Surrogate-model predictions

- ferroelectric orthorhombic HfO₂, pair made of a Co interstitial defect and Si substituting for O: surrogate DFT-HSE06 pair binding energy (positive means attraction) for Si_O⁺² + Coᵢ⁺¹ ⇌ (Si_O–Coᵢ)⁺³ 0.8 eV